compound & symmetry & system & functional & result \\
\hline
monoclinic CuPtSb$_4$ & No. 14 & - & ML-r2SCAN & lowest plasmon 16.6 eV \\
tetragonal ordered Cd$_{0.75}$Zn$_{0.25}$Te & No. 121 & $\mathrm{Ge_{Te}}$ & ML-r2SCAN+rVV10, against HSE06's band edges & defect's deepest level, from the nearer band edge 0.74 eV \\